Approximate values from a learned model for possibly hypothetical materials (not calculations)

ML-DFT (r2SCAN) run on Cd contact to AlN(000-1) finished: interface energy per unit area = 1.74 J/m²
ML-r2SCAN with HSE06 band edges run on HfIr3 contact to BP(110) (remark: this method failed a lab check) finished: n-type Schottky barrier = 1.31 eV
ML-DFT (r2SCAN) run on Co in Pt at 550 K finished: segregation free energy at grain boundaries (ΔF_seg) = 0.04 eV
ML-DFT (r2SCAN) run on tristrontium tungstate(01-12) (R-3, No. 148) finished: surface energy = 0.91 J/m²
ML-r2SCAN with HSE06 band edges run on CuBSe2 (Pna2_1, No. 33), bromine dopant on a selenium site (Br_Se) (remark: further charges may be stable) finished: (+1/0) donor level above the valence band = 1.36 eV
ML-DFT (r2SCAN) run on SrC3 (C2/m), (20-3) surface finished: surface energy = 0.50 J/m²
ML-DFT (r2SCAN) run on niobium(II) oxide (P4/m, No. 83) finished: formation energy per atom = -2.13 eV per atom
ML-r2SCAN+rVV10 with HSE06 band edges run on ZrSiTe/1L-PtS2 contact (remark: this method failed a lab check) finished: n-type Schottky barrier = 0.83 eV
ML-DFT (r2SCAN) run on zinc silicon germanium tin oxide glass (Si/(Zn+Si+Ge+Sn) = 0.26, Ge/(Zn+Si+Ge+Sn) = 0.16, Sn/(Zn+Si+Ge+Sn) = 0.12) (remark: a learned potential made the glass) finished: static dielectric constant ε0 = 9.5
ML-HSE06 + spin-orbit coupling run on In0.75Ga0.25As/In0.6875Al0.3125As0.875P0.125 on InP(001) (remark: this method failed a lab check) finished: CBO (In0.6875Al0.3125As0.875P0.125 − In0.75Ga0.25As) = 0.44 eV
ML-DFT (r2SCAN) run on V2Ga5 contact to Cd2SeTe(001) finished: interface energy per unit area = 0.97 J/m²
ML-PBEsol+U run on rubidium iron molybdate (P-3, No. 147) (remark: without LO-TO splitting) finished: maximum zone-center phonon frequency (no LO-TO splitting) = 966 cm-1
ML-DFT (r2SCAN) run on Fe8Ge3Mo16Pt21 (P2/m, No. 10) finished: unscreened plasma frequency = 2.70 eV
ML-r2SCAN+rVV10 with HSE06 band edges run on P3121 GaPO4(0001) on P21/c TaON(100) finished: VBO (GaPO4 − TaON) = -1.63 eV
ML-r2SCAN+U run on LiMnPO4 (Pnma) finished: formation energy per atom = -2.52 eV per atom
ML-RPBE run on SrAlSi2 (strontium aluminum silicide) (P-3m1, No. 164), (01-11) slab finished: adsorption energy of atomic nitrogen at the GGA-RPBE level = -0.30 eV
ML-r2SCAN+U run on HgRhF6 (mercury rhodium fluoride) (R-3, No. 148) (remark: without LO-TO splitting) finished: maximum zone-center phonon frequency (no LO-TO splitting) = 590 cm-1
ML-r2SCAN with HSE06's shift run on As-Ge-Hf-In glass (11 at.% Ge, 7 at.% Hf and 4 at.% In, balance As) (remark: a learned potential made the glass; this method failed a lab check) finished: estimated Tauc optical gap = 1.06 eV
ML-r2SCAN+rVV10 with HSE06 band edges run on rhombohedral CaTiO3(11-20) covered by fcc Al(110) (remark: this method failed a lab check) finished: n-type Schottky barrier = 0.26 eV
ML-r2SCAN+rVV10 with HSE06 band edges run on stannic sulfide (P-3m1, No. 164), antimony dopant on a tin site (Sb_Sn) (remark: further charges may be stable) finished: (+1/0) donor level above the valence band = 1.50 eV
ML-r2SCAN+rVV10 run on RuIn3Al8Sb12 (P1), (01-1) surface finished: surface energy = 0.75 J/m²
an ML model of the study of a defect (r2SCAN+rVV10, against HSE06's band edges) run on ZnHgAsI (Pmma, No. 51), hydrogen at an interstitial site (H_i) (remark: further charges may be stable) finished: formation energy of the defect with the Fermi level at mid-gap, under growth conditions that favour it = 1.46 eV
ML-r2SCAN+U+rVV10 and HSE06 run on CrFe6I15Br6 (C2/m) finished: static εr = 7.3
ML-DFT (r2SCAN) run on LaHf2NiP2 (lanthanum hafnium nickel phosphide) (P-4m2, No. 115) finished: shear modulus of elasticity = 67 GPa
ML-HSE06 + spin-orbit coupling run on InxGa1−xP (x = 0.875)/Al0.5625Ga0.4375As0.4375Sb0.5625 heterostructure, (001) orientation, at the in-plane lattice constant of GaSb (remark: this method failed a lab check) finished: CBO (Al0.5625Ga0.4375As0.4375Sb0.5625 − In0.875Ga0.125P) = 0.64 eV
ML-DFT (r2SCAN) run on TaHfCP(0001) (R3m, No. 160) finished: WF = 5.50 eV
ML-hybrid DFT (HSE06) run on InTiTaO6 (indium titanium tantalum oxide) (P312, No. 149), chlorine dopant on an oxygen site (Cl_O) (remark: further charges may be stable) finished: (+1/0) donor level above the valence band = 3.81 eV
ML-DFT (r2SCAN) run on BaAlGe (barium aluminum germanide) (P6_3/mmc, No. 194) finished: formation energy per atom = -0.57 eV per atom
ML-DFT (r2SCAN) run on V3Pb deposited on a-SiO2 (remark: a learned potential made the glass; this method failed a lab check) finished: effective work function (EWF) = 4.19 eV
ML-r2SCAN+rVV10 with HSE06 band edges run on rhombohedral IrF3(10-11)/tetragonal BaS3(001) finished: VBO (IrF3 − BaS3) = 0.05 eV
ML-DFT (r2SCAN) run on Zr2BeOsN (zirconium beryllium osmium nitride) (P-6m2, No. 187) finished: formation energy per atom = -0.93 eV per atom
ML-DFT (r2SCAN) run on RbCd3V3O11 (rubidium cadmium vanadium oxide) (P2_1/c, No. 14), (100) slab finished: surface energy = 0.54 J/m²